Estimated by a model fitted to DFT

At the ML-predicted r²SCAN+rVV10 level, Fd-3m ScNi2(100) on P41212 TeO2(100) (remark: this method failed a lab check: work of separation) shows a work of separation W_sep of 4.16 J m-2.

At the ML-predicted r²SCAN+rVV10 level, ZrO2(100) [P4_2/nmc] deposited on Zn2SnO4(001) [Imma] [spinel (100)] shows a work of separation W_sep of 1.81 J m-2.

According to ML-predicted r²SCAN+rVV10, P6/mmm ScB2(10-11) on P-62m Pd2Ge(11-21) has a work of separation W_sep of 2.67 J m-2.

According to ML-predicted r²SCAN+rVV10, Ge2Sb2Te5(0001) [P-3m1] deposited on Hf2N2S(0001) [P-3m1] has a work of separation W_sep of 0.33 J m-2.

According to ML-predicted r²SCAN+rVV10, Rh(111) [Fm-3m] deposited on Sr2B2O5(101) [P2_1/c] (remark: this method failed a lab check: work of separation) has a work of separation W_sep of 0.68 J m-2.

At the ML-predicted r²SCAN+rVV10 level, NbAs(101) [I4_1md] deposited on Zn2SnO4(101) [Imma] [spinel (111)] (remark: this method failed a lab check: work of separation) shows a work of separation W_sep of 1.43 J m-2.

At the ML-predicted r²SCAN+rVV10 level, ZnS(111)B [F-43m] deposited on Sb2Te3(0001) [R-3m] shows a work of separation W_sep of 0.38 J m-2.

At the ML-predicted r²SCAN+rVV10 level, Pnma Cr3C2(001) on Pnma ZrPtGe(100) shows a work of separation W_sep of 4.14 J m-2.

At the ML-predicted r²SCAN+rVV10 level, Ag(001)/CoSi2(110) (remark: this method has passed no lab check, and failed one on pairs that react) shows a work of separation W_sep of 2.28 J m-2.

According to ML-predicted r²SCAN+rVV10, NdTe(100) [Fm-3m] deposited on Xe(111) [Fm-3m] (remark: this method failed a lab check: work of separation) has a work of separation W_sep of 0.13 J m-2.

According to ML-predicted r²SCAN+rVV10, AgSbF6(100) [Ia-3] deposited on BaCl2(100) [Pnma] has a work of separation W_sep of 0.45 J m-2.

At the ML-predicted r²SCAN+rVV10 level, Hf3Te2(001) [I4/mmm] deposited on Ba3GeO(010) [Pnma] (remark: this method failed a lab check: work of separation) shows a work of separation W_sep of 0.68 J m-2.

According to ML-predicted r²SCAN+rVV10, Cu3NbSe4(100) [P-43m] deposited on HfO2(001) [P4_2/nmc] has a work of separation W_sep of 0.64 J m-2.

According to ML-predicted r²SCAN+rVV10, ScAl3(110) [Pm-3m] deposited on SiO2(01-11) [P3_221] (remark: this method failed a lab check: work of separation) has a work of separation W_sep of 2.12 J m-2.

According to ML-predicted r²SCAN+rVV10, MoC(10-10) [P-6m2] deposited on ZrO2(111) [P2_1/c] (remark: this method failed a lab check: work of separation) has a work of separation W_sep of 1.07 J m-2.

According to ML-predicted r²SCAN+rVV10, CoSn2(100) [I4/mcm] deposited on ZnO(0001)A [P6_3mc] (remark: this method failed a lab check: work of separation) has a work of separation W_sep of 1.76 J m-2.

According to ML-predicted r²SCAN+rVV10, Fm-3m Cu(111) on I41/amd Sn(100) has a work of separation W_sep of 2.06 J m-2.

At the ML-predicted r²SCAN+rVV10 level, F-43m BN(100) on Cmc21 Rb2Se3(010) shows a work of separation W_sep of 0.86 J m-2.

At the ML-predicted r²SCAN+rVV10 level, FeAl3Si2(110) [Pbcn] deposited on SrCl2(111) [Fm-3m] (remark: this method failed a lab check: work of separation) shows a work of separation W_sep of 0.43 J m-2.

At the ML-predicted r²SCAN+rVV10 level, V3B2(100) [P4/mbm] deposited on C(0001) [P6_3/mmc] shows a work of separation W_sep of 1.32 J m-2.

At the ML-predicted r²SCAN+rVV10 level, ZrW2(100) [Fd-3m] deposited on BP(110) [F-43m] (remark: this method failed a lab check: work of separation) shows a work of separation W_sep of 3.33 J m-2.

According to ML-predicted r²SCAN+rVV10, BaZnF4(010) [Cmc2_1] deposited on Sr3GeO(100) [Pnma] has a work of separation W_sep of 0.8 J m-2.

According to ML-predicted r²SCAN+rVV10, Ti(0001) on TiSi2(010) (C49 structure) (remark: this method has passed no lab check, and failed one on pairs that react) has a work of separation W_sep of 4.66 J m-2.

According to ML-predicted r²SCAN+rVV10, Nb2Se(001) [C2/m] deposited on TmAu(110) [Pm-3m] has a work of separation W_sep of 1.82 J m-2.

At the ML-predicted r²SCAN+rVV10 level, Ta3B2(100) [P4/mbm] deposited on RuO2(110) [P4_2/mnm] shows a work of separation W_sep of 4.96 J m-2.

At the ML-predicted r²SCAN+rVV10 level, CsAu(110) [Pm-3m] deposited on Zn2SnO4(010) [Imma] [spinel (110)] shows a work of separation W_sep of 1.15 J m-2.

According to ML-predicted r²SCAN+rVV10, Sb(0001) [R-3m] deposited on LaPt2(110) [Fd-3m] has a work of separation W_sep of 1.59 J m-2.

According to ML-predicted r²SCAN+rVV10, I4/mmm Mn2Au(001) on P-6m2 GaSe(0001) (remark: this method failed a lab check: work of separation) has a work of separation W_sep of 0.93 J m-2.

At the ML-predicted r²SCAN+rVV10 level, C2/m Pt3Si(11-1) on P63/mmc Nb4AlC3(0001) shows a work of separation W_sep of 5.11 J m-2.

According to ML-predicted r²SCAN+rVV10, WB2(10-12) [P6_3/mmc] deposited on Ag3Sn(100) [Pmmn] has a work of separation W_sep of 2.25 J m-2.

According to ML-predicted r²SCAN+rVV10, Co2FeAl(110) [Fm-3m] deposited on Cu3TaTe4(100) [P-43m] (remark: this method failed a lab check: work of separation) has a work of separation W_sep of 1.16 J m-2.

According to ML-predicted r²SCAN+rVV10, LiC(101) [Immm] deposited on ScF3(110) [Pm-3m] has a work of separation W_sep of 0.42 J m-2.